Estimates, from a fitted model

For each compound: ML-estimated polycrystalline bulk modulus [GPa]; ML-estimated formation energy [eV atom⁻¹]; ML-estimated room-temperature thermal conductivity [W/(cm K)]; ML-estimated Debye temperature [K]; ML-estimated Young's modulus [GPa]
Be3Cr0.1Fe1.9Si6O18: 142 -2.88 0.068 685 172
BHfV: 185 -0.62 0.328 440 278
ScRu4P12: 177 -0.65 0.078 592 249
EuBiO3: 109 -2.44 0.0274 302 125
Si15Tl: 89 0.03 0.150 477 124
Br0.516N0.344O: 11.1 -0.06 0.0153 159 14.7
Ba0.92Ni4Sb5.2Sn6.8: 84 -0.32 0.172 264 110
Ba3W0.75Te0.25TaO8.5: 98 -3.01 0.0125 338 137
Al0.95Ga0.05Cl3: 15.8 -1.82 0.0173 235 24.4
Eu2CaBa2(BiO4)2: 69 -2.64 0.0135 275 96
KLi8Ce3AlO12: 92 -2.84 0.0285 518 135
Ti(CoGe)6: 179 -0.30 0.151 486 264
Cr2Si0.935O4.37F1.63H0.408: 125 -2.69 0.0366 629 197
BiSe2: 34.5 -0.26 0.0105 150 37.3
MgPt: 134 -0.80 1.75 297 152
CeLuHfBe2Nb: 79 -0.11 0.110 234 102